SrTiO3/Ba0.5Ca0.5Hf0.75Ti0.25O3 on AgNbO3(001) by an ML model of a dielectric-dependent hybrid with spin–orbit coupling (remark: this method failed a lab check) => electron barrier from the first layer into the second 0.69 eV
NaNbO3/K0.5Ag0.5Ta0.25Sb0.75O3 on PrScO3(001) by an ML model of a dielectric-dependent hybrid with spin–orbit coupling (remark: this method failed a lab check) => electron barrier from the first layer into the second -0.51 eV
AgTa0.75Sb0.25O3/KNb0.25Sb0.75O3 heterostructure, coherently strained to (001)-oriented BaTiO3 by an ML model of a dielectric-dependent hybrid with spin–orbit coupling (remark: this method failed a lab check) => electron barrier from the first layer into the second -1.16 eV
BiScO3/LaAl0.25In0.75O3 heterostructure, coherently strained to (001)-oriented SrTiO3 by an ML model of a dielectric-dependent hybrid with spin–orbit coupling (remark: this method failed a lab check) => electron barrier from the first layer into the second 1.11 eV
β-(In0.25Ga0.75)2O3/β-Al0.5In0.25Ga1.25O3 heterostructure, coherently strained to (010)-oriented β-Al0.5Ga1.5O3 by an ML model of a dielectric-dependent hybrid with spin–orbit coupling (remark: this method failed a lab check) => electron barrier from the first layer into the second 0.75 eV
LaLuO3/Sr0.5Pb0.5Hf0.75Ti0.25O3 heterostructure, coherently strained to (001)-oriented SrZr0.25Hf0.75O3 by an ML model of a dielectric-dependent hybrid with spin–orbit coupling (remark: this method failed a lab check) => electron barrier from the first layer into the second -2.69 eV
β-Al0.75Ga1.25O3/β-Al1.25Ga0.75O3 on β-Al1.25In0.25Ga0.5O3(010) by an ML model of a dielectric-dependent hybrid with spin–orbit coupling (remark: this method failed a lab check) => electron barrier from the first layer into the second 0.53 eV
β-Al0.25In0.25Ga1.5O3/β-(Al0.625Ga0.375)2O3 heterostructure, coherently strained to (−201)-oriented β-AlGaO3 by an ML model of a dielectric-dependent hybrid with spin–orbit coupling (remark: this method failed a lab check) => electron barrier from the first layer into the second 1.03 eV
AgNbO3/Ba0.5Pb0.5SnO3 heterostructure, coherently strained to (001)-oriented KTa0.25Nb0.75O3 by an ML model of a dielectric-dependent hybrid with spin–orbit coupling (remark: this method failed a lab check) => electron barrier from the first layer into the second 0.35 eV
NaSbO3/SrZrO3 heterostructure, coherently strained to (001)-oriented LaScO3 by an ML model of a dielectric-dependent hybrid with spin–orbit coupling (remark: this method failed a lab check) => electron barrier from the first layer into the second 3.27 eV
LaYO3/Sr0.5Pb0.5Zr0.75Sn0.25O3 heterostructure, coherently strained to (001)-oriented BaSnO3 by an ML model of a dielectric-dependent hybrid with spin–orbit coupling (remark: this method failed a lab check) => electron barrier from the first layer into the second -1.81 eV
Sr0.5Pb0.5Hf0.75Ge0.25O3/Sr0.5Ca0.5TiO3 heterostructure, coherently strained to (001)-oriented PbZr0.25Sn0.75O3 by an ML model of a dielectric-dependent hybrid with spin–orbit coupling (remark: this method failed a lab check) => electron barrier from the first layer into the second -1.45 eV